Surrogate-model predictions

ML-r2SCAN+rVV10 predicts that Pnma PtSi(100) on Cmcm DyCl3(001) (remark: this method failed a lab check: work of separation) has a W_sep of 0.52 J/m^2.

ML-r2SCAN+rVV10 gives P-6m2 TaN(10-10) on Fdd2 Sr3P4(110) (remark: this method failed a lab check: work of separation) a W_sep of 1 J/m^2.

ML-r2SCAN+rVV10 gives Ru(101̄0) grown on NiAl(110) a W_sep of 4.27 J/m^2.

ML-r2SCAN+rVV10 gives C-terminated antiperovskite-type Ti₃AlC(001) covered by K(110) (remark: this method has passed no lab check, and failed one on pairs that react) a W_sep of 0.72 J/m^2.

ML-r2SCAN+rVV10 gives GaAs(111)A grown on LaNbO₄(221̄) a W_sep of 0.81 J/m^2.

ML-r2SCAN+rVV10 predicts that SiO₂(001) (α-cristobalite type) covered by Pt(001) (remark: this method failed a lab check: a work of adhesion's change between two substrates) has a W_sep of 1.85 J/m^2.

ML-r2SCAN+rVV10 gives Bi₂Ru₂O₇(110) grown on K₂SnCl₆(110) (remark: this method failed a lab check: work of separation) a W_sep of 0.74 J/m^2.

ML-r2SCAN+rVV10 predicts that C2/m Gd3BiO3(100) on Fm-3m K2Te(110) has a W_sep of 0.72 J/m^2.

ML-r2SCAN+rVV10 predicts that SrRuO₃(010) grown on orthorhombic perovskite BaTiO₃(010) (remark: this method failed a lab check: work of separation) has a W_sep of 1.83 J/m^2.

ML-r2SCAN+rVV10 predicts that Cu(111) on TiAl-ended Ti3AlC(111) (antiperovskite structure) (remark: this method has passed no lab check, and failed one on pairs that react) has a W_sep of 3.69 J/m^2.

ML-r2SCAN+rVV10 predicts that Cmmm BiTi8O7(010) on P63/mmc SrAgP(0001) (remark: this method failed a lab check: work of separation) has a W_sep of 1.35 J/m^2.

ML-r2SCAN+rVV10 predicts that PdCoO₂(0001) grown on Sb₂Te₃(0001) (remark: this method failed a lab check: work of separation) has a W_sep of 2.38 J/m^2.

ML-r2SCAN+rVV10 gives Ni₂In₃(101̄0) grown on Ga₂Te₅(121) (remark: this method failed a lab check: work of separation) a W_sep of 1.32 J/m^2.

ML-r2SCAN+rVV10 predicts that RuO₂(110) grown on Y₄C₅(110) has a W_sep of 3.19 J/m^2.

ML-r2SCAN+rVV10 gives ScSb(100) grown on InTe(100) a W_sep of 0.56 J/m^2.

ML-r2SCAN+rVV10 predicts that CuAu(110) grown on IrGe₄(0001) has a W_sep of 2.32 J/m^2.